Surrogate-model predictions

Within ML-r2SCAN+rVV10, Fm-3m Pt(111) on Fm-3m GeTe(110) (remark: this method failed a lab check: work of separation) is found to have a work per unit area to separate the interface into two free surfaces of 2.25 J m⁻². the Gd₂BiO₂(001) (I4/mmm)/Pd₇Se₂(001) (P2₁/c) interface was studied in ML-r2SCAN+rVV10, where its work per unit area to separate the interface into two free surfaces equals 3.34 J m⁻².